Values estimated by a neural network for possibly hypothetical materials (not first-principles results).

compound, symmetry, theory, remark, result
monoclinic RhCuSe₃, C2/m, ML-r²SCAN, -, unscreened Drude plasma energy 2.24 eV
Sr3CrAg, Fmmm, ML-r²SCAN, -, ρ × λ (best axis) 29.4 ×10⁻¹⁶ Ω m²
triclinic Nb₄H₁₄I₄N₂Pb, P1̄, ML-r2SCAN+rVV10, -, pressure coefficient of the band gap dE_g/dP -42 meV/GPa
orthorhombic Fe₅In₆La, Fddd, ML-r²SCAN, -, ρ × λ (best axis) 21.2 ×10⁻¹⁶ Ω m²
Zr3Tc2Tl, P-3m1, ML-r²SCAN, -, N(E_F) 0.439 per eV per atom
a-Si₀.₄₂Al₀.₃₄Zn₀.₂₄O₁.₅₉, -, ML-r2SCAN with HSE06's shift, a learned potential made the glass; this method failed a lab check, index of refraction (n) for 633 nm light 1.615
monoclinic In₃CrMnLa₃O₁₄, P2/m, ML-r2SCAN+U, -, Θ_CW 4 K
monoclinic C₄H₈LiN₄O₈, C2/c, ML-r2SCAN+rVV10, -, total magnetic moment per atom 0.001 μB per atom
orthorhombic NiBSb₂, Cmmm, ML-r2SCAN+rVV10, -, DOS at E_F with SOC 0.312 per eV per atom
tetragonal LaCaGe, P4/nmm, ML-r²SCAN, -, interband imaginary permittivity ε″ at 3 eV 13.0
Ge4MoRh3, P63mc, ML-r²SCAN, -, Young's modulus 185 GPa
trigonal Al₄SeTe₅, P3m1, ML-HSE, -, predicted direct band gap 1.60 eV
monoclinic SrCaTeMoO₆, P2₁, ML-r2SCAN+U, -, maximum local magnetic moment 0.85 μ_B
trigonal CuNdGe, P3̄, ML-r²SCAN, -, Young's modulus 122 GPa
H11PdC8BrO5, P21/c, ML-r2SCAN + spin-orbit coupling, -, VB spin splitting 0.00 meV
R-3m Bi(0001) on Pm-3n W(110), -, ML-r2SCAN+rVV10, -, shortest nearest-neighbor distance across the interface 2.82 Å